None of the values below was calculated or measured; each is a machine-learned estimate of what the named method would yield. Some random noise has been added.

Note that the ML-predicted hybrid DFT (HSE06) pairwise binding energy for single-layer WS₂ with a single Na adatom sitting right next to a single Cl atom replacing S (remark: all defects neutral) is 0.6 eV.
For a complex of Ca at a site normally held by W and the Ca-on-W substitution at nearest-neighbour separation in single-layer WS₂, we find the ML-predicted hybrid DFT (HSE06) pair binding energy (energy of the isolated neutral defects minus that of the neutral pair) to be about 0.40 eV.
If ML-predicted hybrid DFT (HSE06) is used for a defect pair in single-layer MoSe₂ with P substituting for Se next to the P_Se substitutional defect, the resulting pair binding strength (energy by which the neutral pair lies below its separate neutral constituents) is 0.6 eV.
This section concerns interstitial H next to interstitial vanadium in Si2N2O (Cmc21), whose E<sub>bind</sub> for neutral defects (positive = bound) in ML-predicted hybrid DFT (HSE06) is 2.7 eV.
Note that the ML-predicted hybrid DFT (HSE06) binding energy (positive if they attract) (between neutral defects) for an Al–Se defect pair (Al_La–Se_O) in hexagonal lanthanum(III) oxide is 0.42 eV.
The short answer is that the ML-predicted hybrid DFT (HSE06) association energy (neutral pair from neutral constituents, energy released on pairing) for S on Te's site next to Y on Zn's site in ZnTe (F-43m) is 1.0 eV.
For the complex binding energy (positive = bound) for neutral pair from neutral constituents of the Ru(La)–Ag(La) center in A-La2O3, ML-predicted hybrid DFT (HSE06) yields 0.0 eV.
ML-predicted hybrid DFT (HSE06) | a defect pair of nickel substituting for indium and a vacancy on the indium sublattice (Ni<sub>In</sub>–V<sub>In</sub>) in bixbyite In<sub>2</sub>O<sub>3</sub> | E<sub>b</sub> for neutral pair from neutral constituents (energy released on pairing) | 0.75 eV
Property: pair binding energy; system: an extra Cl atom on the monolayer and a single Ge atom replacing Te in adjacent positions in the single-layer MoTe₂ lattice (remark: all defects neutral); ML-predicted hybrid DFT (HSE06) value: 2.0 eV.
Checked the ML-predicted hybrid DFT (HSE06) binding energy (energy released on pairing) for neutral defects for an indium–iron defect pair (In_Y–Fe_i) in cubic Y2O3 and got 1.0 eV.
In the case of a F–Pd defect pair (F(O)–Pd(Sc)) in cubic O₃Sc₂, the binding energy for neutral defects (positive if bound) from ML-predicted hybrid DFT (HSE06) is about 1.5 eV.
The ML-predicted hybrid DFT (HSE06) data give the complex binding energy for neutral pair from neutral constituents (positive = bound) for the (Fe_{Zn} + Mnᵢ) complex in ZnTe as 2.0 eV.
ML-predicted hybrid DFT (HSE06) predicts the binding energy Eb for neutral pair from neutral constituents (energy cost of separating the pair) for a Pt interstitial complexed with a P dopant on an As site in gallium arsenide GaAs to be about 0.1 eV.
With exchange and correlation described by ML-predicted hybrid DFT (HSE06), the binding energy (positive if they attract) (between neutral defects) for the arsenic–sulfur complex (As$_\text{Sn}$–S$_\text{O}$) in tetragonal tin monoxide is 0.6 eV.
Note that the ML-predicted hybrid DFT (HSE06) E_bind (positive = bound) for neutral defects for a vacancy of O next to interstitial W in cubic Sc2O3 (Ia-3) is 1.0 eV.
ML-predicted hybrid DFT (HSE06) association energy (positive means attraction) for neutral pair from neutral constituents for Sb on Ga's site next to interstitial Pt in InGaZnO4 (P2/m, an ordered alloy): 0.33 eV.
In this work, the pairing energy (isolated defects minus complex) for neutral pair from neutral constituents for interstitial F next to interstitial Na in BN (F-43m) at the ML-predicted hybrid DFT (HSE06) level is 5.5 eV.
The ML-predicted hybrid DFT (HSE06) E_bind for neutral defects (energy released on pairing) for a defect pair of a S interstitial and an Al-on-Sr substitution in tetragonal strontium titanium trioxide is 3.8 eV.
